Machine-learning estimates, not calculations

P4/nmm PrOBr(001) covered by P6₃/mmc MnTe(101̄0)
functional: estimated r²SCAN+rVV10
work of separation: 0.23 J/m²